Estimated by a model fitted to DFT

Formula; System; Theory; Remark; (+2/+1) level measured from the valence band maximum [eV]
monoclinic ZrO2; Ga on the Zr sublattice directly beside one Li atom in an interstitial position; surrogate HSE06; shallow levels aren't counted; 0.33